Estimates, from a fitted model

Columns: ML-estimated band gap [eV]; ML-estimated volume per atom [Å³]
BeHg₃Br₀.₀₂Cl₃.₉₈O₂ is 3.00, 21.7
Y(GaS₂)₃ is 2.90, 21.7
Li2Zn3Se4O12 is 4.97, 13.60
LiCr(SeO₃)₂ is 3.12, 12.85
Y₂I₄O₁₃ is 4.27, 15.11
Y₂TiTe₅ is 0.08, 27.9
Ba₅Nb₃TaO₁₄.₉₂Se₀.₀₈ is 3.62, 14.39
Ba3DyInS6 is 2.85, 26.5